{"compound": "C10H12N2NiO6S2", "space_group": "P-1", "method": "ML-r2SCAN+rVV10", "predicted band gap [eV]": 2.10}
{"compound": "SrCaGa4O8", "space_group": "P2_1", "method": "ML-r²SCAN", "predicted band gap [eV]": 3.68}
{"compound": "La2InTe", "space_group": "P4/mmm", "method": "ML-r2SCAN+rVV10", "predicted band gap [eV]": 0.00}
{"compound": "Rb2Ru2Re4Te11", "space_group": "C2/c", "method": "ML-r2SCAN+rVV10", "predicted band gap [eV]": 0.83}
{"compound": "Ba2YCaCo", "space_group": "P-1", "method": "ML-r²SCAN", "predicted band gap [eV]": 0.00}
{"compound": "Cr3PdP4", "space_group": "Pm", "method": "ML-r²SCAN", "predicted band gap [eV]": 0.00}
{"compound": "Cu5Ag2Si3", "space_group": "P4/mmm", "method": "ML-r²SCAN", "predicted band gap [eV]": 0.00}
{"compound": "Th9Mn3PPd3", "space_group": "Amm2", "method": "ML-r²SCAN", "predicted band gap [eV]": 0.00}
{"compound": "ScZnNi4", "space_group": "F-43m", "method": "ML-r²SCAN", "predicted band gap [eV]": 0.00}
{"compound": "FCuTa2O6", "space_group": "R3", "method": "ML-TASK", "predicted band gap [eV]": 1.00}
{"compound": "Ba4InPt9RhS", "space_group": "Amm2", "method": "ML-r²SCAN", "predicted band gap [eV]": 0.00}
{"compound": "RhOF", "space_group": "P41", "method": "ML-r²SCAN", "predicted band gap [eV]": 0.75}
{"compound": "CoRh5Pt6", "space_group": "Immm", "method": "ML-r²SCAN", "predicted band gap [eV]": 0.00}
{"compound": "Ti2Fe3Cu3Pt24", "space_group": "Aem2", "method": "ML-r²SCAN", "predicted band gap [eV]": 0.00}
{"compound": "CaNi5B3", "space_group": "Pnma", "method": "ML-r²SCAN", "predicted band gap [eV]": 0.00}
{"compound": "Ca3La9In4", "space_group": "P4/m", "method": "ML-r²SCAN", "predicted band gap [eV]": 0.00}